Estimates from a network trained on simulations for known or invented materials.

- Sr(111)/YSi(010) interface: ML-r²SCAN+rVV10 (remark: this method failed a lab check) Wad (capped at 2γ_metal) 0.85 J/m2
- NiAl(110)/Ti-ended Ti5Si3(0001) interface: ML-r²SCAN+rVV10 (remark: this method failed a lab check) Wad (capped at 2γ_metal) 2.98 J/m2
- Sb(0001)/TeO2(100) interface: ML-r²SCAN+rVV10 (remark: this method failed a lab check) Wad (capped at 2γ_metal) 0.249 J/m2
- CuPd(110)/V-ended V3Si(001) interface: ML-r²SCAN+rVV10 (remark: this method failed a lab check) Wad (capped at 2γ_metal) 3.91 J/m2
- Pt(111)/HfN(001) interface: ML-r²SCAN+rVV10 (remark: this method failed a lab check) Wad (capped at 2γ_metal) 4.23 J/m2
- TiN(001)/V-ended VB2(0001) interface: ML-r²SCAN+rVV10 (remark: this method failed a lab check) Wad (capped at 2γ_metal) 3.18 J/m2
- Sc(0001)/SnO(001) interface: ML-r²SCAN+rVV10 (remark: this method failed a lab check) Wad (capped at 2γ_metal) 1.19 J/m2
- Pb(001)/NiSi2(111) interface: ML-r²SCAN+rVV10 (remark: this method failed a lab check) Wad (capped at 2γ_metal) 0.92 J/m2